Estimates for ideal, clean interfaces

Crystal & Functional & Remark & Work of separation [J/m²] \\
\hline
Im-3m Ir3Ge7(110) on P63/mmc Cr2AlC(10-10) & ML-r2SCAN+rVV10 & - & 2.3 \\
YPt₂(111) on a CdF₂(111) substrate & ML-r2SCAN+rVV10 & this method failed a lab check: work of separation & 2 \\
Os(101̄1) on a Ti₃O(101̄1) substrate & ML-r2SCAN+rVV10 & - & 5.9 \\
HfIr₃(100) on a Hf₃Te₂(001) substrate & ML-r2SCAN+rVV10 & - & 1.8 \\
PtSe₂(0001) on a Fe₃Al₂Si₃(001) substrate & ML-r2SCAN+rVV10 & this method failed a lab check: work of separation & 1.4 \\
Pt₂Si(101) on a TiTe₂(0001) substrate & ML-r2SCAN+rVV10 & - & 1 \\
4H SiC(112̄0) on a Ta₃N₅(110) substrate & ML-r2SCAN+rVV10 & - & 2.1 \\
PtSi(100) on a Pt(110) substrate & ML-r2SCAN+rVV10 & - & 4.5 \\